# Values estimated by a neural network for known or invented materials

amorphous Sn55In36Ga9 oxide
functional: ML-r2SCAN
remark: a learned potential made the glass
static k value: 15

Sm2Si2O7 (space group P21/c)
functional: ML-r2SCAN
remark: 4f levels left out
predicted band gap Eg: 5.5 eV

Mn4CuO2 (space group P-3m1)
functional: ML-r2SCAN
predicted band gap Eg: 0.0 eV

Cu3Au3Ta2S8 (space group R3m)
functional: ML-r2SCAN
lattice contribution to the thermal conductivity at 300 K (directional average, single isotope per element, r2SCAN + BTE): 0.6 W/mK

a-Ge0.28Te0.42Se0.3
functional: ML-r2SCAN+rVV10
remark: a learned potential made the glass
E: 18 GPa

Ba2CaSn6 (space group P-3m1, #164)
functional: ML-r2SCAN
predicted band gap Eg: 0.0 eV

KAlSiO4 (space group P31c)
functional: ML-HSE06
remark: without LO-TO splitting
ω_max(Γ): 1133 1/cm

LaNi3/Si(001), with interfacial Al
functional: ML-r2SCAN with HSE06 band edges
remark: this method failed a lab check
electron Schottky barrier: 0.4 eV

Fm-3m CaF2(111) on P-3m1 SrZn2As2(0001), fit 2
functional: ML-r2SCAN+rVV10 with HSE06 band edges
valence band offset Ev(CaF2) − Ev(SrZn2As2): -6.0 eV

ZnGeAs2(100)/SrV2O6(100) heterostructure
functional: ML-r2SCAN+rVV10 with HSE06 band edges
valence band offset Ev(ZnGeAs2) − Ev(SrV2O6): 3.7 eV

In0.125Ga0.875P/Al0.375Ga0.625As0.0625P0.9375 on GaP(001)
functional: ML-HSE06 + spin-orbit coupling
remark: this method failed a lab check
valence band offset Ev(In0.125Ga0.875P) − Ev(Al0.375Ga0.625As0.0625P0.9375): 0.2 eV

K3BSb2 (space group Ibam, #72)
functional: ML-HSE06
remark: without LO-TO splitting
ω_max(Γ): 793 1/cm

a-Na0.38B0.31Si0.21Ge0.1O1.275
functional: ML-r2SCAN+rVV10
remark: a learned potential made the glass
density ρ: 2.5 g/cm³

Cr(110) on Sr-ended SrHfO3(010) (orthorhombic perovskite structure)
functional: ML-r2SCAN+rVV10 with HSE06 band edges
electron Schottky barrier: 1.8 eV

MnGaAs (space group P21/m, #11), (10-2) surface
functional: ML-r2SCAN
surface energy per unit area: 0.6 J/m²

ordered Cs2ZnSnTe3.5Se0.5 (space group P-31m, #162), at 300 K
functional: ML-r2SCAN
κ_lat without phonon-isotope scattering: 0.4 W/mK